Read every value below as a machine-learned estimate of what the stated method would give, not as a calculation or measurement. Some random noise has been added.

ML-predicted HSE06 | one Ag atom in an interstitial position adjacent to the Ru_Ge substitutional defect in rutile GeO2 | binding energy (separated minus paired, all defects neutral) | 2.90 eV
Evaluating the pair dissociation energy (energy needed to split the neutral pair into isolated neutral defects) for the nearest-neighbour configuration of one Au atom in place of a host W atom and a vacancy on the S sublattice in bulk 2H-WS2 with ML-predicted HSE06 gives about 1.66 eV.
The predicted pair binding energy (energy of the isolated neutral defects minus that of the neutral pair) for a complex of the F interstitial and the Sb-on-O substitution at nearest-neighbour separation in α-quartz SiO2, using ML-predicted HSE06, is 2.3 eV.
According to ML-predicted HSE06, the complex binding energy (sum of the two neutral formation energies minus that of the neutral pair) for the Na_i defect paired with H at an interstitial site at nearest-neighbour distance in LaAlO3 (R-3c) equals 1.0 eV.
The binding energy (drop in energy from two distant neutral defects to one neutral pair) for monolayer MoS2 with an added Cu atom on top of the layer sitting right next to Li on the Mo sublattice, according to ML-predicted HSE06, is about 2.4 eV.
Turning to the 1NN complex of Se on the O sublattice with Sr occupying one La site in La2O3, the ML-predicted HSE06 binding energy (neutral pair relative to its separate neutral parts, positive if bound) amounts to 0.56 eV.
If you need the neutral complex binding energy for the first-neighbour pair formed by an interstitial W atom and the P_O substitutional defect in bixbyite Sc2O3, ML-predicted HSE06 gives 4.0 eV.
In ML-predicted HSE06, the binding energy associated with F at a site normally held by Mo immediately neighbouring one Al atom adsorbed on the sheet in monolayer MoTe2 (remark: all defects neutral) is 3.2 eV.
